Values estimated by a neural network for materials that may not exist

Calculations on Ta3Au in contact with InAlAs2(001) with ML-DFT (r2SCAN) yield an interface energy of 0.76 J m⁻². Calculations on LaIr5 in contact with Ga2AsP(110) with ML-DFT (r2SCAN) yield an interface energy of -0.52 J m⁻². With ML-DFT (r2SCAN), we obtain for ZrZn2 in contact with Si(110) an interface energy of 0.28 J m⁻². With ML-DFT (r2SCAN), we obtain for NbAu2 in contact with CdZnTe2(001) an interface energy of 1.04 J m⁻². Calculations on IrGe in contact with 4H-SiC(0001) with ML-DFT (r2SCAN) yield an interface energy of 1.24 J m⁻². With ML-DFT (r2SCAN), we obtain for NbCr2 in contact with 4H-SiC(000-1) an interface energy of 1.85 J m⁻². Calculations on Sn in contact with BAs(110) with ML-DFT (r2SCAN) yield an interface energy of 0.90 J m⁻². With ML-DFT (r2SCAN), we obtain for MoB in contact with Ga2AsSb(001) an interface energy of 1.72 J m⁻². With ML-DFT (r2SCAN), we obtain for CrSi on O-terminated diamond(001) an interface energy of -1.89 J m⁻². With ML-DFT (r2SCAN), we obtain for GdB6 in contact with CdS(10-10) an interface energy of 0.07 J m⁻². With ML-DFT (r2SCAN), we obtain for W5Si3 in contact with Si(100) an interface energy of 1.54 J m⁻². With ML-DFT (r2SCAN), we obtain for Sc2Pt in contact with Ge(110) an interface energy of -0.29 J m⁻².